Estimates, from a fitted model

For each compound: ML-estimated band gap [eV]; ML-estimated ΔH_f [eV/at.]
Cd1.2Ca0.8P3I = 1.8 -0.62
Ga10GeSr3O20 = 4.8 -2.45
AgSb2CrSe7 = 0.72 -0.29
Hg2Te = 0.52 -0.09
Ca2Y2O5 (P-1) = 5.6 -3.63
FeLi2RbO3 = 2.8 -1.92
Sr3GeSb1.5As0.5Se8 = 1.2 -1.10
MnCsS2 = 1.6 -1.13